## BaBVS5 in P3121
ML-HSE06 hybrid DFT results
high-frequency dielectric constant: 6.40

## Zn5O2(VO4)2 in P-1
ML-HSE06 hybrid DFT results
high-frequency dielectric constant: 3.85

## BaBeSnTe4 in I-4
ML-r2SCAN meta-GGA results
electronic dielectric permittivity εel (r2SCAN meta-GGA): 7.99

## Ba7Au2F12 in I4/mmm
ML-r2SCAN meta-GGA results
electronic dielectric permittivity εel (r2SCAN meta-GGA): 3.06

## YCuTeS in R-3m
ML-r2SCAN meta-GGA results
electronic dielectric permittivity εel (r2SCAN meta-GGA): 8.9

## Cu2HfO5 in Imm2
ML-HSE06 hybrid DFT results
high-frequency dielectric constant: 5.97

## SiOS in P2_12_12_1
ML-HSE06 hybrid DFT results
high-frequency dielectric constant: 3.25

## Li2BeH4 in P2_1/c
ML-r2SCAN meta-GGA results
high-frequency dielectric constant: 3.06

## ordered Cs0.5Li0.5NH2SO3 in P-1
ML-r2SCAN meta-GGA results
high-frequency dielectric constant: 2.31

## SrV4O10 in Cm
ML-HSE06 hybrid DFT results
high-frequency dielectric constant: 5.01

## Zn2TiO4 in Pnma
ML-r2SCAN meta-GGA results
electronic dielectric permittivity εel (r2SCAN meta-GGA): 3.56

## A-type Dy2O3
ML-DFT (PBEsol) results
high-frequency dielectric constant: 4.60